Surrogate-model predictions for possibly hypothetical materials (not calculations)

[ML-r2SCAN] crystalline TiN/a-HfSiO4 gate stack (remark: a learned potential made the glass): unrelaxed W_sep = 1.07 J/m2
[ML-r2SCAN] FeNb/a-HfO2 gate stack, with 2 O/nm² at the interface (remark: a learned potential made the glass): unrelaxed W_sep = 3.23 J/m2
[ML-r2SCAN] PtW/a-HfO2 gate stack (remark: a learned potential made the glass): unrelaxed W_sep = 2.36 J/m2
[ML-r2SCAN] crystalline TiHfN2/a-ZrO2 gate stack (remark: a learned potential made the glass): unrelaxed W_sep = 2.57 J/m2
[ML-r2SCAN] BaGa on amorphous HfSiO4 (remark: a learned potential made the glass): unrelaxed W_sep = 2.06 J/m2
[ML-r2SCAN] NbTi/a-ZrO2 gate stack, with 4.5 O/nm² at the interface (remark: a learned potential made the glass): unrelaxed W_sep = 3.79 J/m2
[ML-r2SCAN] BaCd/a-Al2O3 gate stack (remark: a learned potential made the glass): unrelaxed W_sep = 1.99 J/m2
[ML-r2SCAN] HfLu on amorphous HfO2 with 4.5 O/nm² between them (remark: a learned potential made the glass): unrelaxed W_sep = 4.00 J/m2
[ML-r2SCAN] TiSi/a-SiO2 gate stack (remark: a learned potential made the glass): unrelaxed W_sep = 1.20 J/m2
[ML-r2SCAN] crystalline Ti3NbN4 on amorphous HfSiO4 with 4.5 O/nm² between them (remark: a learned potential made the glass): unrelaxed W_sep = 2.84 J/m2
[ML-r2SCAN] Pt3Ni/a-HfSiO4 gate stack (remark: a learned potential made the glass): unrelaxed W_sep = 0.90 J/m2
[ML-r2SCAN] Ta3Ag/a-ZrO2 gate stack (remark: a learned potential made the glass): unrelaxed W_sep = 2.04 J/m2
[ML-r2SCAN] Mo3Sn/a-HfSiO4 gate stack (remark: a learned potential made the glass): unrelaxed W_sep = 0.50 J/m2
[ML-r2SCAN] largely disordered Al3Zn on amorphous HfSiO4 with 7 O/nm² between them (remark: a learned potential made the glass): unrelaxed W_sep = 2.49 J/m2
[ML-r2SCAN] crystalline Os3Ru/a-HfO2 gate stack, with 7 O/nm² at the interface (remark: a learned potential made the glass): unrelaxed W_sep = 1.61 J/m2
[ML-r2SCAN] crystalline Ru3Al/a-HfO2 gate stack (remark: a learned potential made the glass): unrelaxed W_sep = 1.83 J/m2
[ML-r2SCAN] crystalline V3TaC4/a-HfO2 gate stack (remark: a learned potential made the glass): unrelaxed W_sep = 1.44 J/m2
[ML-r2SCAN] crystalline TaWN2/a-ZrO2 gate stack (remark: a learned potential made the glass): unrelaxed W_sep = 1.37 J/m2
[ML-r2SCAN] PtV/a-Al2O3 gate stack (remark: a learned potential made the glass): unrelaxed W_sep = 2.11 J/m2
[ML-r2SCAN] HfSi3/a-Al2O3 gate stack (remark: a learned potential made the glass): unrelaxed W_sep = 1.31 J/m2
[ML-r2SCAN] Ti3La/a-SiO2 gate stack (remark: a learned potential made the glass): unrelaxed W_sep = 2.50 J/m2
[ML-r2SCAN] Mo3Nb/a-HfO2 gate stack (remark: a learned potential made the glass): unrelaxed W_sep = 2.79 J/m2
[ML-r2SCAN] Be3Zn/a-Al2O3 gate stack (remark: a learned potential made the glass): unrelaxed W_sep = 2.33 J/m2
[ML-r2SCAN] Sb3Sc/a-HfO2 gate stack (remark: a learned potential made the glass): unrelaxed W_sep = 1.76 J/m2
[ML-r2SCAN] CrIr/a-ZrO2 gate stack, with 7 O/nm² at the interface (remark: a learned potential made the glass): unrelaxed W_sep = 2.74 J/m2
[ML-r2SCAN] crystalline TiN/a-Al2O3 gate stack, with 4.5 O/nm² at the interface (remark: a learned potential made the glass): unrelaxed W_sep = 4.01 J/m2
[ML-r2SCAN] crystalline W3Pt/a-ZrO2 gate stack (remark: a learned potential made the glass): unrelaxed W_sep = 3.22 J/m2
[ML-r2SCAN] Tl3Co/a-HfO2 gate stack, with 4.5 O/nm² at the interface (remark: a learned potential made the glass): unrelaxed W_sep = 1.92 J/m2
[ML-r2SCAN] Cr3Ta/a-ZrO2 gate stack (remark: a learned potential made the glass): unrelaxed W_sep = 3.41 J/m2
[ML-r2SCAN] Zr3Ag/a-Al2O3 gate stack (remark: a learned potential made the glass): unrelaxed W_sep = 2.52 J/m2
[ML-r2SCAN] largely disordered CaW/a-HfO2 gate stack, with 2 O/nm² at the interface (remark: a learned potential made the glass): unrelaxed W_sep = 3.45 J/m2
[ML-r2SCAN] crystalline Fe3Tc on amorphous ZrO2 (remark: a learned potential made the glass): unrelaxed W_sep = 2.25 J/m2